None of the values below was calculated or measured; each is a machine-learned estimate of what the named method would yield. Some random noise has been added.

Modelling the Sc interstitial at the interface between Ta and Ge(110) (remark: an idealized interface) with ML-estimated r2SCAN, one finds that the dopant segregation energy is about -3.3 eV.
The value we adopt for the ML-estimated r2SCAN separation energy per unit area (after relaxation, impurity kept on the side that minimizes the energy) of Cu(001) on rutile-type SnO2(110) with F at 0.38 monolayer coverage where the two meet (remark: not checked against measurements) is 1.4 J/m2.
In the case of Sr on Si(001) with a single Sb atom replacing Si at the interface (remark: an idealized interface), the segregation energy per dopant atom from ML-estimated r2SCAN is -1.2 eV.
For the complex binding energy (sum of the two neutral formation energies minus that of the neutral pair) for a single Au interstitial and a single Ag interstitial on neighbouring sites in silicon, the ML-estimated HSE06 value is 1.4 eV.
ML-estimated r2SCAN | a single S atom replacing Ge at the interface of Y on Ge(001) (remark: an idealized interface) | best-site segregation energy | -4.6 eV
ML-estimated HSE06 cumulative binding energy for a monovacancy with one Ga and three In substituted in its first shell in Ge (remark: all defects neutral): about 3.5 eV.
Next is the S-on-Ge substitution at an interface site in the TaNi2Ga/Ge(001) stack (remark: an idealized interface), where ML-estimated r2SCAN puts the dopant segregation energy (best interface site relative to the semiconductor interior, negative if the interface is preferred) at about -2.06 eV.
Based on ML-estimated r2SCAN+rVV10, the relaxed film-substrate work of separation for Cu(001) on NbC(110) (rock salt structure) with 12.4 atoms of F per square nanometre between them (remark: this method has passed no lab check, and failed one on pairs that react) is estimated at 1.0 J/m².
Using ML-estimated r2SCAN, we find that the segregation energy for a single Bi atom replacing Si at the Si(111) face beneath a layer of Ca2N (remark: an idealized interface) is about -1.3 eV.
If ML-estimated HSE06 is used for the O vacancy in InGaZnO4 after capturing an extra Al atom between lattice sites, the resulting neutral-state binding energy is 0.3 eV.
